Predictions of a model fitted to DFT for possibly hypothetical materials (not simulated directly)

With ML-r2SCAN meta-GGA, we obtain for Ca4TaAl12O5F39 [No. 29] an effective mass of a hole (m*h) of 25.6 m₀.
With ML-r2SCAN meta-GGA, we obtain for Ni2Ga2Ge [No. 194] a formation enthalpy of -0.28 eV/atom.
With ML-r²SCAN+rVV10 with HSE06 band edges, we obtain for the cubic ZnSe(110)/orthorhombic K2PtS2(011) interface, lattice match 2 a barrier height for holes going from the film to the substrate of -1.32 eV.
With ML-r2SCAN meta-GGA, we obtain for a (10-10)-oriented surface of Mg2Te3Ga [No. 194] a γ_surf of 0.28 J/m2.
With ML-r2SCAN meta-GGA, we obtain for Ni2PdAu3In4 [No. 115] a plasma frequency ωp of 6.17 eV.
Calculations on the ZrNi2Ga/Si(110) interface, with interfacial Te with ML-r²SCAN with HSE06 band edges (remark: this method failed a lab check) yield an n-SBH of 0.25 eV.
Calculations on the junction between Ga0.25In0.75As and InSb0.25P0.75 on InAs(001) with ML-HSE06 + SOC (remark: this method failed a lab check) yield a barrier height for electrons going from the first layer to the second layer of 0.38 eV.
Calculations on the amorphous SiO2/HfO2 interface modified by an oxide layer of 75 at.% Nb and 25 at.% Pa on a cation basis with ML-r2SCAN meta-GGA (remark: a learned potential made the glass; this method failed a lab check; the HfO2 is largely crystalline) yield a gate threshold voltage shift of -0.216 V.
With ML-r2SCAN meta-GGA, we obtain for LaOPt4 [No. 44] a shear modulus of elasticity of 61 GPa.
With ML-r2SCAN meta-GGA, we obtain for MgAuIn [No. 189] a bulk modulus of 76 GPa.
With ML-r2SCAN meta-GGA, we obtain for a (061)-oriented surface of La3SiN [No. 63] a γ_surf of 0.72 J/m2.
With ML-r2SCAN meta-GGA, we obtain for Au4AlSn [C2/m] a bulk modulus of 110 GPa.